Rh4Fe8Mg in P42/mcm | ML-r²SCAN | volumetric mass density: 8.5 g/cm3
rhombohedral BiTa6S8 in R-3, #148 | ML-r²SCAN | volumetric mass density: 9.1 g/cm3